compound; symmetry; method; interband ε2 at 1 eV
Ti3Pt2Ga2; C2/m; ML-DFT (r2SCAN); 38.5
Ca5Rh6Sn; Im-3m; ML-DFT (r2SCAN); 28.2
TiZnGa5Ir4; Pmmm; ML-DFT (r2SCAN); 31.2
PdPt2Ni8; C2/m; ML-DFT (r2SCAN); 45.1
CaLaGa4; P6/mmm; ML-DFT (r2SCAN); 22.0
ZrTaAl; Imma; ML-DFT (r2SCAN); 38.4
Nb6AgFe5; Cmcm; ML-DFT (r2SCAN); 47.7
Rh2AgSi4; R-3m; ML-DFT (r2SCAN); 21.1
Zn2Si; P-421c; ML-DFT (r2SCAN); 19.5
Pb4ZnFe3O12; Im-3m; ML-r2SCAN+U; 3.79
Ca2InBiP; P21/m; ML-r2SCAN+rVV10; 10.0
Pt3Ge2Ga2; C2/m; ML-DFT (r2SCAN); 30.8